Machine-learning estimates, not calculations

Compound & Method & Remark & Work of separation [J/m²] \\
\hline
In (101) grown on CaPtF6 (11-20) & ML-r2SCAN+rVV10 & this method failed a lab check: work of separation & 1.07 \\
Tl(0001) on La-ended La2SiO5(010) (X1 oxyorthosilicate structure) & ML-r2SCAN+rVV10 & this method failed a lab check: a work of adhesion's change between two substrates & 0.56 \\
Ir(111) on CaZrO3(001) (orthorhombic perovskite structure) & ML-r2SCAN+rVV10 & this method failed a lab check: a work of adhesion's change between two substrates & 1.55 \\
Cu (100) grown on YNiSb (110) & ML-r2SCAN+rVV10 & this method failed a lab check: work of separation & 2.44 \\
LuMg (100) grown on Ag (110) & ML-r2SCAN+rVV10 & - & 2.79 \\
I4/mmm WSi2(110) on Cmcm Pd3S(111) & ML-r2SCAN+rVV10 & - & 3.42 \\
Nb3Te (111) grown on NbSi2 (0001) & ML-r2SCAN+rVV10 & - & 3.77 \\
I4/mcm BaTe2(100) on Pnma Ca2Ge(100) & ML-r2SCAN+rVV10 & - & 1.5 \\
LaSn3 (110) grown on Pt5Se4 (001) & ML-r2SCAN+rVV10 & - & 1.85 \\
ThRh3 (100) grown on ThSe2 (100) & ML-r2SCAN+rVV10 & this method failed a lab check: work of separation & 2.57 \\
SmRh (100) grown on Sr3SiO (100) & ML-r2SCAN+rVV10 & this method failed a lab check: work of separation & 1.82 \\
IrSi (101) grown on NbP (001) & ML-r2SCAN+rVV10 & - & 4.23 \\
FeAl3Si2 (001) grown on V2AlC (0001) & ML-r2SCAN+rVV10 & - & 4.13 \\
I4/mmm Pt2Si(100) on Fm-3m Rh(110) & ML-r2SCAN+rVV10 & - & 3.64 \\
Ge2Sb2Te5 (0001) grown on GeS (100) & ML-r2SCAN+rVV10 & - & 0.32 \\
Cu3Au (111) deposited on α-cristobalite-type SiO2 (001) & ML-r2SCAN+rVV10 & this method failed a lab check: a work of adhesion's change between two substrates & 1.54 \\
NdS (100) grown on ZrB12 (100) & ML-r2SCAN+rVV10 & - & 2.06 \\
P63/mmc Ta2GaC(0001) on Fd-3m ZnRh2O4(111) & ML-r2SCAN+rVV10 & this method failed a lab check: work of separation & 3.86 \\
TiAl3 (112) grown on AlTi4N3 (0001) & ML-r2SCAN+rVV10 & - & 4.11 \\
P63/mmc Ti2InN(0001) on P63/mmc Na3P(0001) & ML-r2SCAN+rVV10 & this method failed a lab check: work of separation & 0.82 \\
trigonal SiO2 (01-11) grown on CdSnP2 (110) & ML-r2SCAN+rVV10 & - & 0.93 \\
I-42d CuInS2(101) on R-3m B6P(01-12) & ML-r2SCAN+rVV10 & - & 2.17 \\
I4/mmm Hf3Te2(001) on Pm-3m SrZrO3(100) & ML-r2SCAN+rVV10 & this method failed a lab check: work of separation & 0.45 \\
P63/mcm Sc5Ge3(10-10) on I4/mmm Bi2O2Te(103) & ML-r2SCAN+rVV10 & this method failed a lab check: work of separation & 2.97 \\